Rough figures, taken from calculations and perturbed at random

We ran approximate HSE on a beryllium–germanium defect pair (BeGa–GeGa) in wurtzite gallium(III) nitride [P63mc] and found that its E_bind (energy released on pairing) for Be_{Ga}′ + Ge_{Ga}^• ⇌ (Be_{Ga}–Ge_{Ga})^× is -0.03 eV.